Estimates, from a fitted model

For each compound: ML-estimated energy gap [eV]; ML-estimated thermal conductivity [W/m·K]
CaGa₄Se₇, 2.75 0.9
Ge₆O₁₉Yb₆ (P2/c, #13), 3.79 5.3
K₂SrTa₁.₈Nb₀.₂O₇, 3.72 1.9
P8I2O11, 3.85 2.6
Tb₂Te₃, 0.76 1.1
Ag₂GaSe₃, 1.28 0.42
Cd₃Ge₄Na₂O₁₂, 3.89 3.1
Al0.72Ga0.28P, 2.44 27